Properties predicted by machine learning (not first-principles results).

At the ML-r2SCAN level, amorphous SiO2/HfO2 with an oxide layer of 75% Ti and 25% La (remark: a learned potential made the glass; this method failed a lab check; the HfO2 is largely crystalline) shows a ΔV_T of -0.219 V.

According to ML-r2SCAN, amorphous SiO2/HfO2 with an oxide layer of 75% Gd and 25% Tm (remark: a learned potential made the glass; this method failed a lab check; the HfO2 is largely crystalline) has a ΔV_T of -0.395 V.